# Approximate values from a learned model

According to ML-r²SCAN, BaIn(BO3)F2 in P63/m has a distance to the next valence band of 0.000 eV.

At the ML-r²SCAN level, MgSc2PdPtO7 in Cm shows a distance to the next valence band of 0.240 eV.

According to ML-r2SCAN+rVV10, (H3O)2HfF6 in C2/c has a distance to the next valence band of 0.000 eV.

At the ML-r2SCAN+rVV10 level, RbCeScS5 in Cmcm shows a distance to the next valence band of 0.091 eV.

According to ML-r²SCAN, Sr6Y2Al4O15 in P2/c has a distance to the next valence band of 0.001 eV.

At the ML-r2SCAN+rVV10 level, C2HN3PbS in Pbca shows a distance to the next valence band of 0.000 eV.

According to ML-r2SCAN+rVV10, CsAg2Br3 in P-3m1 has a distance to the next valence band of 0.005 eV.

At the ML-r²SCAN level, Zn2GaAsO6 in C2/c shows a distance to the next valence band of 0.006 eV.